Estimates, from a fitted model

Table. ML-estimated atomic volume Ω [Å³].
Cs2LiP3WO12 = 15.99
K3Li2Ag9Ru6O19 = 13.34
KAsCaO4 = 15.13
Bi3S13Cl4O36 = 15.60
PrCuBi5O10 = 15.39
SrSbO4 (Pnma, no. 62) = 13.70
PrB2FO4 = 10.81
CsKPdF6 = 18.06